ML-r2SCAN shifted to the HSE06 gap predicts that CaH2O4Sn (Cc) has a νd of 46.3.
ML-DFT (r2SCAN) predicts that Li8O6Pb (R-3) has an energy difference between the first and second conduction bands of 3.85 eV.